Surrogate-model predictions for real and hypothetical materials

When triclinic RbLi2Bi6Br7Cl14 (P-1, No. 2) is calculated with ML-r²SCAN+rVV10, the estimated band gap is 3.31 eV.

We ran ML-RPBE on the tetragonal Zn3Ni3Sn5Au2 (110) surface (P4/mmm, No. 123) and found that its adsorption energy of OH by RPBE is 0.07 eV.

We ran ML-DFT-r2SCAN on orthorhombic Pd6Cu5P (Immm, No. 71) and found that its estimated band gap is 0.00 eV.

When amorphous Co60Mg35W5 is calculated with ML-DFT-r2SCAN (remark: a learned potential made the glass), the formation energy is 0.15 eV/atom.

When the triclinic AgMg2(PO4)2 (100) surface (P-1, No. 2) (from the bulk band edges) is calculated with ML-DFT-HSE06, the ionization potential is 8.53 eV.

We ran ML-HSE06 with spin–orbit coupling on the junction between Si0.71875Ge0.28125 and Ge grown on InP(001) (remark: this method failed a lab check) and found that its electron barrier from the first layer into the second is 0.28 eV.

We ran ML-r²SCAN+rVV10 on Ta2Ni(211) on SrAgP(10-14), coincidence cell 2 (remark: this method failed a lab check) and found that its work of separation is 2.58 J/m².

When the cubic Sc2RuSi (311) surface (Fm-3m, No. 225) is calculated with ML-r²SCAN+rVV10, the work function is 3.37 eV.

We ran ML-DFT-r2SCAN on amorphous Al0.72Y0.28OxNy (N/(N+O) = 0.37) (remark: a learned potential made the glass) and found that its formation energy is -2.54 eV/atom.

When InSb(110) on ZrSe3(001) is calculated with ML-r²SCAN+rVV10 (remark: this method failed a lab check), the work of separation is 0.23 J/m².

We ran ML-DFT-r2SCAN on the orthorhombic CaThO3 (130) surface (Cmcm, No. 63) and found that its ionization potential is 4.38 eV.

When a neutral N vacancy in EuScN2 (R-3m) (N-rich) is calculated with ML-DFT-r2SCAN, the formation energy is 1.40 eV.

When kagome-staircase nickel orthovanadate is calculated with ML-DFT-r2SCAN, the mean linear thermal expansion at 300 K is 7.3 ppm/K.

When trigonal In36VTe18Se17 (P3m1, No. 156) is calculated with ML-DFT-HSE06, the estimated band gap is 0.88 eV.

We ran ML-DFT-HSE06 on amorphous SrO-Al2O3-Ga2O3 (24.4 mol% Al2O3 and 23.7 mol% Ga2O3, balance SrO) (remark: a learned potential made the glass) and found that its estimated gap with tail states is 4.58 eV.

When the Rh(C) alloy at 750 K is calculated with ML-DFT-r2SCAN, the free energy of segregation to grain boundaries is -0.73 eV.